Values estimated by a neural network for materials that may not exist

When trigonal Na5Rb2F [P-3m1] is calculated with ML-r²SCAN, the bulk resistivity at room temperature is 8.7 μΩ·cm.
We ran ML-HSE06 on orthorhombic AlMnSr2S5 [Cmc21] and found that its predicted E_gap is 0.69 eV.
When Pnma NdGaO3 (001) with an Im-3m Ta (110) overlayer, coincidence cell 2 is calculated with ML-r2SCAN+rVV10 (remark: this method failed a lab check), the work of interfacial separation is 2.89 J m⁻².
We ran ML-DD-RSH-CAM on Mg on In's site in InRuO4 [P21212] (remark: further charges may be stable) and found that its trap level E_t − E_v (+1/0) is 0.65 eV.
We ran ML-r2SCAN+rVV10 with HSE06 band edges on Sn (100) deposited on La2SiO5 (100) and found that its n-type Schottky barrier is 2.58 eV.
When the (100) surface of SnZrO4 [I-4m2] is calculated with ML-r²SCAN, the surface energy σ is 1.14 J m⁻².
We ran ML-r2SCAN+rVV10 on Pnma ZrPtGe (100) with a Pm-3n W (110) overlayer, coincidence cell 2 (remark: this method failed a lab check) and found that its work of interfacial separation is 5.09 J m⁻².
When orthorhombic MgSe2O5 [Pbcn] is calculated with ML-r²SCAN (remark: without LO-TO splitting), the maximum zone-center phonon frequency (no LO-TO splitting) is 913 cm⁻¹.